Estimates, from a fitted model

For each compound: ML-estimated band gap energy [eV]; ML-estimated melting temperature [kelvin]
Y<sub>4</sub>Hf<sub>5</sub>Ge<sub>3</sub>S<sub>10</sub>Te<sub>12</sub>: 0.8 1388
CaCrSZn<sub>6</sub>: 1.0 1225
Cs6FeCu3H4SO4: 2.3 746
CdSe0.19O0.81: 1.7 1508
InP<sub>0.75</sub>Sb<sub>0.25</sub>: 0.9 1102
PbS<sub>0.86</sub>Se<sub>0.14</sub>: 0.42 1283
Zn0.15Cu0.85Fe2O4: 1.6 1536
K<sub>2</sub>HgAsSe<sub>4</sub>: 2.0 827
Rb<sub>0.6</sub>Na<sub>2.4</sub>CrS<sub>3</sub>: 1.7 1138
Rb<sub>2</sub>TiCl<sub>4</sub>Br<sub>2</sub>: 1.9 775
Ba<sub>4</sub>LuNbI<sub>2</sub>O<sub>7</sub>: 3.3 1843
SnH5CI2.05Br0.95N2: 1.8 522
EuBr<sub>3</sub>O<sub>9</sub>: 3.4 648
Sr<sub>2</sub>Zn<sub>2</sub>Ga<sub>6</sub>O<sub>13</sub>: 4.3 1793
Si<sub>0.2</sub>Ge<sub>0.8</sub>O<sub>2</sub>: 5.5 1337
KSrLa<sub>5</sub>O<sub>9</sub> (#14): 4.9 2130
CsIn<sub>0.18</sub>W<sub>1.82</sub>O<sub>6</sub> (#227): 3.3 1350
Sr<sub>2</sub>FeTaO<sub>5.9</sub>S<sub>0.1</sub>: 1.8 2068
Mn<sub>0.28</sub>Zn<sub>0.72</sub>CN<sub>2</sub>: 3.8 1074
Cr(SbS<sub>2</sub>)<sub>2</sub>: 1.0 972
Ba<sub>2</sub>Bi<sub>2</sub>RuBr<sub>6</sub>O<sub>22</sub>: 2.3 791
CsVCuO<sub>4</sub>: 1.9 1212
La<sub>3</sub>LuS<sub>6</sub>: 2.1 1975
RbLu<sub>7</sub>S<sub>11</sub>: 2.2 1959